Rough figures, taken from calculations and perturbed at random

approximate HSE06 run on zinc-blende gallium phosphide, B diffusing interstitially, -1 charge state finished: migration barrier for 3D diffusion = 1.33 eV
approximate HSE06 run on hafnia (Pca21, No. 29), Vac_O-Y_Hf pair finished: Eb for (Y_Hf–Vac_O)^{•} from Y_Hf′ + Vac_O^{••} (positive if bound) = 0.54 eV
approximate HSE06 run on sapphire (aluminum oxide), H_i-Zr_Al pair finished: Eb for neutral pair from neutral constituents (positive if bound) = 3.27 eV
approximate HSE06 run on cubic indium(III) oxide, F_i-Mo_In pair finished: (+/0) level relative to the valence band maximum = 3.06 eV
approximate HSE06 run on α-gallium nitride, F_i-Li_Ga pair (remark: Li_Ga–F_i can rearrange into a lower defect) finished: (−/2−) level relative to the valence band maximum = 1.52 eV
approximate HSE06 run on HZO (Pc, No. 7), Sr_Hf-Ga_Hf pair, an ordered alloy (remark: the host may rearrange around Ga_Hf–Sr_Hf(0)) finished: Eb for neutral pair from neutral constituents (positive if bound) = 1.57 eV
approximate r²SCAN run on zinc-blende aluminum arsenide, Ti diffusing interstitially, +1 charge state, unpaired electrons: 3 finished: migration barrier for 3D diffusion = 2.06 eV
approximate HSE06 run on α-quartz SiO2 (P3221), Hf on Si's site next to interstitial Cu finished: Eb for (Hf_Si–Cu_i)^{•} from Hf_Si^{×} + Cu_i^{•} (positive if bound) = 0.63 eV
approximate HSE06 run on hexagonal boron nitride, Vac_N-C_B pair (remark: C_B–v_N can rearrange into a lower defect) finished: (2+/+) level relative to the valence band maximum = 0.89 eV
approximate HSE06 run on w-aluminum nitride, Vac_N-Hf_Al pair finished: (2+/+) level relative to the valence band maximum = 2.54 eV
approximate HSE06 run on sinoite (disilicon dinitride oxide), F_O defect finished: (+/−) level relative to the valence band maximum = 3.94 eV
approximate HSE06 run on monoclinic gallium(III) oxide, F_O-C_O pair (remark: the host may rearrange around C_O–F_O(+3); the host may rearrange around C_O(+2)) finished: Eb for (C_O–F_O)^{•••} from C_O^{••} + F_O^{•} (positive if bound) = -0.27 eV
approximate HSE06 run on 4H-silicon carbide, Be_Si-Be_Si pair (remark: Be_Si–Be_Si(0) may not be converged; Be_Si–Be_Si can rearrange into a lower defect) finished: Eb for (Be_Si–Be_Si)^{×} from Be_Si^{×} + Be_Si^{×} (positive if bound) = 0.56 eV
approximate HSE06 run on hexagonal La2O3 (P-3m1), Hf on La's site next to interstitial H finished: (2+/0) level relative to the valence band maximum = 2.67 eV
approximate HSE06 run on bixbyite yttria, Ge_Y-Ge_Y pair finished: Eb for (Ge_Y–Ge_Y)′′ from Ge_Y′ + Ge_Y′ (positive if bound) = 0.32 eV
approximate HSE06 run on ordered crystalline IGZO, W diffusing interstitially, +6 charge state (remark: In r2SCAN a form with the displaced host atom further from the guest, or the host further rearranged, lies up to 2.0 eV below the lowest compact form) finished: migration barrier Em in the [0 1 0] direction = 1.84 eV
approximate HSE06 run on 2H-tungsten disulfide, Re_W-C_S pair finished: (0/−) level relative to the valence band maximum = 0.81 eV
approximate HSE06 run on zinc-blende SiGe, H_i-B_Ge pair, an ordered alloy finished: Eb for neutral pair from neutral constituents (positive if bound) = 1.33 eV
approximate r²SCAN run on rhombohedral lithium tantalate, Co diffusing interstitially, +1 charge state, unpaired electrons: 2 finished: migration energy barrier Em parallel to the (0 0 1) plane = 0.75 eV
approximate HSE06 run on C (Fd-3m), S on C's site next to S on C's site finished: Eb for (S_C–S_C)^{×} from S_C^{×} + S_C^{×} (positive if bound) = 1.53 eV
approximate HSE06 run on CuAu-type InGaAs2, S_As-S_As pair, an ordered alloy finished: Eb for Fermi level at the conduction band minimum (positive if bound) = -0.05 eV
approximate HSE06 run on copper(I) oxide (Pn-3m, No. 224), H_i-Cl_O pair finished: Eb for (Cl_O–H_i)^{•} from Cl_O^{•} + H_i^{×} (positive if bound) = 0.99 eV
approximate HSE06 run on α-quartz germania, La diffusing interstitially, +3 charge state finished: migration barrier Em in the [0 0 1] direction = 0.71 eV
approximate HSE06 run on zircon-type hafnium silicate, La diffusing interstitially, +3 charge state finished: migration barrier Em in the [0 0 1] direction = 1.67 eV
approximate HSE06 run on rutile SnO2 (P42/mnm), N on O's site next to Ta on Sn's site (remark: N_O–Ta_Sn(+6) may not be converged; the host may rearrange around N_O–Ta_Sn(+6)) finished: (6+/+) level relative to the valence band maximum = 0.69 eV
approximate HSE06 run on m-zirconium dioxide, Si_Zr-N_O pair (remark: the host may rearrange around N_O–Si_Zr(+7); N_O–Si_Zr(+7) may not be converged) finished: Eb for (N_O–Si_Zr)^{•••••••} from N_O^{•••••} + Si_Zr^{•} + h⁺ (positive if bound) = 2.25 eV
approximate r²SCAN run on bcc tantalum, Ta-vacancy-assisted migration of Ta-site Pd finished: migration barrier for 3D diffusion = 1.56 eV
approximate HSE06 run on β-Si3N4 (P63/m), Ti on Si's site next to a vacancy of N finished: Eb for (Ti_Si–Vac_N)^{•••} from Ti_Si^{×} + Vac_N^{•••} (positive if bound) = 0.36 eV
approximate HSE06 run on zinc-blende GaAs (F-43m), Be on Ga's site next to interstitial H finished: Eb for neutral pair from neutral constituents (positive if bound) = 2.32 eV
approximate r²SCAN run on zinc-blende indium phosphide, La diffusing interstitially, +3 charge state finished: migration barrier for 3D diffusion = 1.18 eV
approximate HSE06 run on bixbyite scandia, Zr_Sc-F_O pair finished: Eb for (F_O–Zr_Sc)′′ from F_O′ + Zr_Sc′ (positive if bound) = 0.32 eV
approximate HSE06 run on wurtzite ZnO (P63mc), F on O's site next to In on Zn's site finished: Eb for (F_O–In_Zn)^{×} from F_O^{•} + In_Zn^{•} + 2 e⁻ (positive if bound) = -0.21 eV